Estimated by a model fitted to DFT

When Hf on O's site next to interstitial Li in monoclinic HfO2 (P21/c) is calculated with ML-predicted HSE06, the E_bind for Hf_O′′ + Li_i′ ⇌ (Hf_O-Li_i)′′′ (positive = bound) is 0.7 eV.
We ran ML-predicted HSE06 on a boron–silver defect pair (B_Si–Ag_Si) in Si (silicon) and found that its E_bind for neutral defects (positive = bound) is 0.8 eV.
When a titanium–indium defect pair (Ti_C–In_C) in 3C-silicon carbide is calculated with surrogate HSE06, the E_bind for In_C′ + Ti_C× ⇌ (In_C-Ti_C)′ (positive = bound) is 0.31 eV.